crystal  symmetry  system  method  remark  result
triclinic Mg₉Np₆Fe₂Co₃O₃₁  P-1  -  ML-r2SCAN+U  -  hole mass 16 m_e
cubic Ca₃Al₂Si₃O₁₂  Ia-3d  barium incorporated on the calcium sublattice, at the chemical potential limit most favorable to the defect  ML-r2SCAN with HSE06 band edges  further charges may be stable  formation energy with Fermi level in mid gap 1.7 eV
monoclinic Mn₁₀Ga₉Cu₂Si₅Mo₃  C2/m  -  ML-DFT-r2SCAN  -  plasma frequency 2.1 eV
RhPdPt2  P4/mmm  -  ML-DFT-r2SCAN  -  plasma frequency 7.1 eV
amorphous Si44B25Al18Ge13 oxide  -  -  ML-r2SCAN+rVV10  a learned potential made the glass  formation energy -2.7 eV/atom
Sc2IrGe  Fm-3m  (221) surface  ML-DFT-r2SCAN  -  work function 3.6 eV
Li3Al3ZrSe8  R-3m  -  ML-DFT-r2SCAN  without LO-TO splitting  highest zone-center phonon 358 cm-1
orthorhombic SrCaZnSb₂  Amm2  -  ML-r2SCAN+rVV10  -  electron effective mass 0.27 m_e
Li4Fe3CoP4  P-42m  (001) surface  ML-DFT-r2SCAN  -  work function 2.7 eV
trigonal RbAu₃Se₂(01-11) slab  P-3m1  from the bulk band edges  ML-r2SCAN+rVV10  -  ionization potential 5.0 eV
non-crystalline 63La₂O₃·37Ta₂O₅  -  -  ML-DFT-r2SCAN  a learned potential made the glass  formation energy -3.3 eV/atom
orthorhombic NiHf₂O₆  P2₁2₁2  -  ML-r2SCAN+U  -  bulk modulus 208 GPa
amorphous Ge15As23Se57S5  -  -  an ML model of a learned potential  -  density 4.0 g/cm³
YPdPtAu  Pmmm  -  ML-DFT-r2SCAN  -  plasma frequency 3.3 eV
Cu5PtTe12  C2/m  -  ML-r2SCAN+rVV10  -  formation energy -0.1 eV/atom
SnGe2OF5  C2/m  (001) surface  an ML model of the study of adsorption in HSE06 (starting from r2SCAN+rVV10's structures)  -  adsorption energy of H by HSE06 1.1 eV